Estimates, from a fitted model

For each compound: ML-estimated Debye temperature θ_D [K]; ML-estimated formation enthalpy [eV/atom]; ML-estimated total thermal conductivity [W m⁻¹ K⁻¹]; ML-estimated average volume per atom [Å³]; ML-estimated bulk modulus B [GPa]
ErCoGe2: 293 -0.63 16.4 17.2 119
IRhO: 195 -0.64 6.7 21 38.4
CuIr2Te3.9S0.1 [P-3m1]: 158 -0.27 4.58 23 75
LaFe2As0.8Sb0.2N: 336 -0.79 2.56 15.7 111
Sc0.68C0.32: 452 -0.65 15.4 17.7 91
W7B3: 448 -0.22 33.9 12.4 360
LaNi4Ag: 315 -0.24 25.0 15.3 125
LaTiIr2Cl2 [I4/mmm]: 226 -1.4 1.65 21 78